# ML estimates (not simulated directly)

[ML-r2SCAN] NaDy(SO4)2·H2O (P3121), calculated at 300 K: isotopically pure lattice thermal conductivity = 1.34 W/(m K)
[ML-r2SCAN] WC/ZnO(0001) interface: interface energy = -0.08 J/m²
[ML-DD-RSH-CAM] RbKSnSe2S (P-1), Se vacancy (remark: further charges may be stable): transition level above valence band (0/-1) = 3.45 eV
[ML-r2SCAN+rVV10 with HSE06 band edges] CoSi2(110) [Fm-3m]/BaHfN2(001) [P4/nmm] interface (remark: this method failed a lab check): electron barrier = 1.78 eV